Machine-learning estimates, not calculations

Task: estimate the ML-predicted HSE06 result for N substituting for O next to N on the O sublattice in polar orthorhombic HfO2 (remark: shallow levels aren't counted).
Answer: location of ε(+4/+3) above the valence band edge 1.53 eV

Task: estimate the estimated HSE06 result for the nearest-neighbour configuration of one H atom in an interstitial position and interstitial Cl in baddeleyite (ZrO2) (remark: shallow levels aren't counted).
Answer: transition level above valence band (+3/+2) 0.32 eV